Estimated by a model fitted to DFT

N migration by the vacancy mechanism in HfO2 (Pca21) (polar orthorhombic, on O's site, paired with a vacancy of O, charge +1) was studied in ML-predicted HSE06, where its migration barrier equals 1.35 eV.